Machine-learning estimates, not calculations

[ML-HSE06] 4H-silicon carbide, complex formed by C-site Ge and F at an interstitial site: binding energy of the complex ((Ge_{C}-Fᵢ)× formed from Ge_{C}• + Fᵢ′, energy released on pairing) = 1.02 eV